Estimated by a model fitted to DFT

Task: estimate the estimated r²SCAN+rVV10 result for MoO2 (100) (P42/mnm)/TiAl (101) (P4/mmm).
Answer: ideal work of separation 3.46 J m-2